formula & symmetry & case & functional & remark & result \\
\hline
amorphous Ta55Zr30Fe15 oxide & - & - & ML-r²SCAN+rVV10 & a learned potential made the glass & mass density 6.9 g/cm³ \\
hexagonal NaTe$_{2}$ (sodium telluride) & P6$_{3}$mc & - & ML-HSE06 hybrid DFT & - & predicted E$_{g}$ 0.0 eV \\
orthorhombic CaLa$_{2}$Mg$_{2}$O$_{6}$ (calcium lanthanum magnesium oxide) & Imm2 & T = 300 K & ML-r2SCAN meta-GGA & - & lattice thermal conductivity without isotope scattering 3.1 W m⁻¹ K⁻¹ \\
ZnMnIrO6 & P-31c & - & ML-r²SCAN+U & - & predicted E$_{g}$ 0.5 eV \\
orthorhombic La$_{2}$AlSi$_{3}$ (lanthanum aluminum silicide) & Imm2 & neutral vacant Al site (Va$_{Al}$), Al-rich limit & ML-r2SCAN meta-GGA & - & energy of formation 0.6 eV \\
Cr(100)/1L-SnO & - & - & ML-r²SCAN+rVV10 & - & work of separation without relaxation 2.5 J/m² \\
a-SiCNH (atomic ratio Si:C:N:H = 6:52:6:36, density 2.161 g/cm³) & - & - & ML-r²SCAN+rVV10 & a learned potential made the glass & tensile modulus 163 GPa \\
orthorhombic Ti$_{6}$Rh$_{2}$Pt intermetallic & Immm & - & ML-r2SCAN meta-GGA & - & E$_{form}$ -0.6 eV/atom \\
trigonal BaInSiH & P3m1 & - & ML-r2SCAN meta-GGA & - & m$_{h}$* 0.4 m0 \\
orthorhombic Hf$_{2}$SnO$_{5}$ (hafnium tin oxide) & Pnma & substitutional F on the O site (F$_{O}$) & ML-DD-RSH-CAM & further charges may be stable & (+1/0) charge transition level above the VBM 3.0 eV \\
orthorhombic Ta$_{3}$ZrO (tantalum zirconium oxide) & Cmcm & (130) facet & ML-r2SCAN meta-GGA & - & H adsorption energy (r2SCAN) -1.2 eV \\
cubic Ga$_{3}$AlAs$_{4}$ (gallium aluminum arsenide) & P-43m & substitutional Mg on the Al site (Mg$_{Al}$) & ML-r²SCAN with HSE06 band edges & further charges may be stable & (0/-1) charge transition level above the VBM 0.0 eV \\
I-42d SiO2(001) on Pm-3m BaSnO3(100), fit 2 & - & - & ML-r²SCAN+rVV10 with HSE06 band edges & - & E$_{v}$(SiO$_{2}$) - E$_{v}$(BaSnO$_{3}$) -1.8 eV \\
Ga3TiCN3 & Pm & - & ML-r2SCAN meta-GGA & - & CBM effective mass 0.9 m0 \\
anti-Ruddlesden-Popper Ca$_{4}$P$_{2}$O(001) with a tetragonal CdAs$_{2}$(100) overlayer & - & - & ML-r²SCAN+rVV10 with HSE06 band edges & - & E$_{v}$(CdAs$_{2}$) - E$_{v}$(Ca$_{4}$P$_{2}$O) 0.4 eV \\
orthorhombic SrTa$_{3}$O$_{4}$ (strontium tantalum oxide) & Ama2 & - & ML-r2SCAN meta-GGA & - & predicted E$_{g}$ 0.0 eV \\
cubic SrS(100) with a rhombohedral NaLuS$_{2}$(10-14) overlayer, coincidence cell 2 & - & - & ML-r²SCAN+rVV10 with HSE06 band edges & - & E$_{v}$(NaLuS$_{2}$) - E$_{v}$(SrS) 0.1 eV \\
a-SiO$_{2}$/(Nb,Li)O$_{x}$/a-HfO$_{2}$ (Nb:Li = 75:25 in the interlayer) & - & - & ML-r2SCAN meta-GGA & a learned potential made the glass; this method failed a lab check; the HfO2 is largely crystalline & threshold voltage shift ΔV$_{th}$ -0.43 V \\
hexagonal MoTe$_{2}$ (molybdenum telluride) & P6$_{3}$/mmc & substitutional F on the Te site (F$_{Te}$), growth conditions giving the lowest defect formation energy & ML-r²SCAN+rVV10 with HSE06 band edges & further charges may be stable & formation energy with the Fermi level at midgap 1.8 eV \\
orthorhombic MgIn$_{2}$SnN$_{4}$ (magnesium indium tin nitride) & Pmn2$_{1}$ & (10-2) facet & ML-RPBE & - & OH adsorption energy using the revised PBE functional of Hammer, Hansen and Nørskov 0.2 eV \\
MgCrO4 & C2/m & at 300 K & ML-r2SCAN meta-GGA & - & lattice thermal conductivity without isotope scattering 2.0 W m⁻¹ K⁻¹ \\
rhombohedral Hf$_{3}$Ti$_{3}$Al$_{8}$CoPd & R3m & - & ML-r2SCAN meta-GGA & - & electron-phonon resistivity at 300 K 70 μΩ cm \\
orthorhombic AgHfO$_{2}$ (silver hafnium oxide) & Cmcm & - & ML-r²SCAN+U & - & E$_{form}$ -2.6 eV/atom \\
cubic Ti$_{4}$C$_{3}$N & Pm-3m & - & ML-r2SCAN meta-GGA & - & mean linear CTE at 300 K 6 10⁻⁶/K \\
cubic Mo$_{3}$In intermetallic & Pm-3n & (100) facet & an ML model of the study of adsorption in HSE06 (starting from r²SCAN's structures) & - & E$_{ads}$ of CO (HSE06) -2.2 eV \\
PdPb$_{2}$/Cd$_{2}$SeTe(110) metal-semiconductor junction & - & - & ML-r2SCAN meta-GGA & - & interfacial energy 0.4 J/m² \\
a-Te$_{0.85}$Si$_{0.15}$ & - & - & ML-HSE06 hybrid DFT & a learned potential made the glass & predicted electronic band gap ignoring tail states 1.4 eV \\
orthorhombic MoCu$_{5}$ intermetallic & Cmmm & (001) facet & ML-r2SCAN meta-GGA & - & vacuum work function 4.5 eV \\
trigonal Tl$_{3}$Ga$_{3}$O$_{8}$ (thallium gallium oxide) & P-3m1 & - & ML-r²SCAN+rVV10 & - & predicted E$_{g}$ 1.1 eV \\
trigonal Ca$_{3}$Br$_{4}$N$_{2}$O$_{18}$ & P3 & - & ML-r²SCAN+U+rVV10 & - & shear modulus 14 GPa \\
Sc3BiS6 & Ia-3 & - & ML-r2SCAN meta-GGA & - & predicted E$_{g}$ 1.6 eV \\
triclinic Ca$_{2}$DyGaP$_{2}$O$_{10}$ & P-1 & - & ML-HSE06 hybrid DFT & - & optical permittivity ε$_{opt}$ 3.0 \\